{"compound": "H5P2", "space_group": "Ibam", "method": "ML-DFT (r2SCAN)", "cohesive energy [eV/atom]": 2.62}
{"compound": "AlSnInSe5", "space_group": "P1, No. 1", "method": "ML-r²SCAN+rVV10", "cohesive energy [eV/atom]": 3.57}
{"compound": "BiCaBa2P", "space_group": "P4/mmm, No. 123", "method": "ML-r²SCAN+rVV10", "cohesive energy [eV/atom]": 3.67}
{"compound": "GaZn4Sc", "space_group": "F-43m, No. 216", "method": "ML-DFT (r2SCAN)", "cohesive energy [eV/atom]": 2.27}
{"compound": "Al2Fe4O9", "space_group": "P-3c1, No. 165", "method": "ML-DFT (r2SCAN)", "cohesive energy [eV/atom]": 5.62}
{"compound": "Ti3Y10Sb4CN3", "space_group": "I4/mmm, No. 139", "method": "ML-DFT (r2SCAN)", "cohesive energy [eV/atom]": 5.36}
{"compound": "chalcopyrite SnBeP2", "method": "ML-r²SCAN+rVV10", "cohesive energy [eV/atom]": 3.90}
{"compound": "AuSbAs2", "space_group": "C2/m, No. 12", "method": "ML-DFT (r2SCAN)", "cohesive energy [eV/atom]": 2.93}
{"compound": "Ag2RuLa8N", "space_group": "P-1, No. 2", "method": "ML-DFT (r2SCAN)", "cohesive energy [eV/atom]": 4.41}
{"compound": "Y3Ca2Se6", "space_group": "C2/m, No. 12", "method": "ML-r²SCAN+rVV10", "cohesive energy [eV/atom]": 5.28}
{"compound": "As5YSe6", "space_group": "C2/m", "method": "ML-r²SCAN+rVV10", "cohesive energy [eV/atom]": 3.50}
{"compound": "RhPb8O2", "space_group": "P-4m2, No. 115", "method": "ML-r²SCAN+rVV10", "cohesive energy [eV/atom]": 3.63}
{"compound": "Al3Ta6GdNa2O16", "space_group": "P-3m1, No. 164", "method": "ML-DFT (r2SCAN)", "cohesive energy [eV/atom]": 6.79}
{"compound": "Al3La6LiS14", "space_group": "P3, No. 143", "method": "ML-DFT (r2SCAN)", "cohesive energy [eV/atom]": 5.36}
{"compound": "Sn2Cs2O3", "space_group": "I2_13, No. 199", "method": "ML-r²SCAN+rVV10", "cohesive energy [eV/atom]": 4.04}
{"compound": "Ni6YP4", "space_group": "R-3m, No. 166", "method": "ML-DFT (r2SCAN)", "cohesive energy [eV/atom]": 4.86}
{"compound": "In2Ir5Ge", "space_group": "Pbam", "method": "ML-DFT (r2SCAN)", "cohesive energy [eV/atom]": 5.66}
{"compound": "Cs3La2YTe6", "space_group": "C2/m", "method": "ML-r²SCAN+rVV10", "cohesive energy [eV/atom]": 4.24}
{"compound": "Cs2MgSnBr6", "space_group": "P21/c", "method": "ML-r²SCAN+rVV10", "cohesive energy [eV/atom]": 3.16}
{"compound": "Ag9Ni18In2Zn4Sc15", "space_group": "Immm, No. 71", "method": "ML-DFT (r2SCAN)", "cohesive energy [eV/atom]": 4.11}
{"compound": "Tl2PrBr5", "space_group": "C2/c, No. 15", "method": "ML-r²SCAN+rVV10", "cohesive energy [eV/atom]": 3.58}
{"compound": "AuAl9Hf4La3", "space_group": "P-6m2, No. 187", "method": "ML-DFT (r2SCAN)", "cohesive energy [eV/atom]": 4.81}
{"compound": "Sn2Tl2Zr2ThNa4", "space_group": "P4/mbm, No. 127", "method": "ML-DFT (r2SCAN)", "cohesive energy [eV/atom]": 3.13}
{"compound": "GaGdIn2S4", "space_group": "I-4, No. 82", "method": "ML-DFT (r2SCAN)", "cohesive energy [eV/atom]": 4.00}